ML estimates for materials that may not exist (not calculations):

At the ML-hybrid DFT (HSE06) level, a (101) slab of praseodymium tantalum oxide PrTaO4 [I4_1/amd, No. 141] (from the bulk band edges) (remark: 4f levels left out) shows an ionisation energy of 6.34 eV.
According to ML-DFT (r2SCAN), the (001) surface of YPS [Pnma] (from the bulk band edges) has an ionisation energy of 5.64 eV.